# Predictions of a model fitted to DFT for known or invented materials

compound & functional & remark & work of separation [J/m²] \\
\hline
TiN(100) on MoP(0001) & ML-r2SCAN+rVV10 & this method failed a lab check & 3.17 \\
MoN(10$\bar{1}$0) on Ni$_2$B(211) & ML-r2SCAN+rVV10 & this method failed a lab check & 3.71 \\
SrN$_6$(011) on SrIn$_2$P$_2$(10$\bar{1}$0) & ML-r2SCAN+rVV10 & this method failed a lab check & 0.43 \\
Si$_2$CN$_4$(100) on Nb$_3$Ge(100) & ML-r2SCAN+rVV10 & this method failed a lab check & 2.39 \\